Estimates, from a fitted model

# ML-estimated refractive index n; ML-estimated band-gap energy [eV]; ML-estimated volume per atom [Å³]; ML-estimated Debye temperature Θ_D [K]; ML-estimated total thermal conductivity [W/mK]
Ca$_{0.3929}$Zn$_{0.0122}$Sr$_{0.336}$Ba$_{0.259}$F$_{2}$ is 1.45 10.17 15.66 362 1.9
CsMgF3 is 1.45 10.45 16.58 324 2.3
Rb$_{0.25}$Na$_{0.75}$Be$_{4}$SbO$_{7}$ (#186) is 1.74 5.30 9.26 693 3.8
Ag4 B1 Mo2 Nd1 O8 (#62) is 2.38 1.86 13.55 278 1.2
N2H12CuI4O2 is 1.85 2.19 14.69 183 1.0
Li6Te2ClO8F is 1.64 4.69 12.13 405 1.9
As2 Mg1 Sn1 is 3.25 1.11 27.1 265 5.6
Br3 Hg1 Tl1 is 2.15 2.84 32.3 103 0.27
Mg$_{0.2}$Ca$_{0.8}$F$_{2}$ is 1.42 11.17 12.93 478 4.2
Ba3 Mg2 O5 is 1.89 5.06 16.98 348 2.0
Li2MoH2O5 is 1.64 4.69 11.97 358 2.5
Cl4 H4 K2 O2 Zn1 is 1.54 6.32 18.28 225 0.8
Dy2 O7 Zr2 is 2.04 4.77 13.15 517 1.9
SrC$_{0.9}$Ti$_{0.1}$O$_{3}$ is 1.71 4.51 12.74 408 1.5
CsLiMo$_{0.95}$W$_{0.05}$O$_{4}$ is 1.67 4.26 19.01 225 1.5
Na2O16Si6Sr3 is 1.59 6.74 13.61 497 1.8